A fitted model's guesses for possibly hypothetical materials.

Crystal, Space group, Functional, Remark, Predicted VBM–CBM gap [eV]
Ba3Sr2Ho10S20, "Pnma, orthorhombic", ML-HSE, 4f levels left out, 2.30
BaPt4Sb6, "C2/c, monoclinic", ML-GW (G0W0@r²SCAN), -, 0.39
PuP4O12, "C2/c, monoclinic", ML-HSE, -, 3.30
LiBaCdInSe4, "I-4, tetragonal", ML-HSE, -, 2.37